README: all listed values are machine-learned estimates of what the stated method would give and should not be cited as calculations or measurements. Some random noise has been added.

We report the surrogate DFT (r2SCAN) interfacial work of separation for the Cd(0001)/V-terminated aluminium diboride-type VB2(0001) stack with Cr at 1.9 atoms per nm² between the layers (remark: not checked against measurements) as 2.7 J/m².
For Zn at a site normally held by Si at the SiGe(001) face beneath a layer of Be (remark: an idealized interface), surrogate DFT (r2SCAN) gives the segregation energy per atom (most stable interface position minus a position inside the semiconductor) as -1.14 eV.
Property: binding energy (positive if they attract) (between neutral defects); system: Sb on O's site next to interstitial Au in ZrSiO4 (I41/amd); surrogate hybrid DFT (HSE06) value: about 1.39 eV.
For the Pd(111)/tugarinovite-type MoO2(100) stack with H at 0.62 monolayer coverage between the layers (remark: this method has passed no lab check, and failed one on pairs that react), we find the surrogate r2SCAN+rVV10 work of separation (relaxed, with the impurity staying on whichever surface gives the lower energy) to be 1.2 J/m².
The predicted binding energy for neutral pair from neutral constituents (positive = bound) for the S-Pd pair (S$_{i}$–Pd$_{Ga}$) in beta-Ga$_{2}$O$_{3}$, using surrogate hybrid DFT (HSE06), is about 1.4 eV.
According to surrogate DFT (r2SCAN), the dopant segregation energy (best interface site relative to the semiconductor interior, negative if the interface is preferred) for Mo at an interstitial site in the interfacial region of TiIr3/Si(001) (remark: an idealized interface) equals -2.47 eV.
